Machine-learning estimates, not calculations

ML-predicted r2SCAN+rVV10 gives a film of B13C2 (0001) on NdGaO3 (110) (remark: this method failed a lab check: work of separation) a work of separation of 3.38 J/m².

ML-predicted r2SCAN+rVV10 predicts that a film of YPt3 (100) on Cu (111) has a work of separation of 3.66 J/m².

ML-predicted r2SCAN+rVV10 gives a film of Ir (111) on FePt (100) a work of separation of 4.87 J/m².

ML-predicted r2SCAN+rVV10 gives a film of AgBr (110) on BiFeO3 (11-20) a work of separation of 1.02 J/m².

ML-predicted r2SCAN+rVV10 gives a film of hexagonal Co (0001) on Ta5N6 (0001) a work of separation of 2.97 J/m².

ML-predicted r2SCAN+rVV10 predicts that a film of CaTi2O4 (001) on Ir2Si (001) has a work of separation of 2.11 J/m².

ML-predicted r2SCAN+rVV10 gives a film of rhombohedral BaTiO3 (11-20) on SrAu2O4 (110) a work of separation of 1.5 J/m².

ML-predicted r2SCAN+rVV10 predicts that a film of Ni (111) on Hf2N2S (0001) (remark: this method failed a lab check: work of separation) has a work of separation of 2.4 J/m².